## C26H42N4 in P-1, No. 2
ML-r2SCAN results
electronic permittivity by r2SCAN: 2.68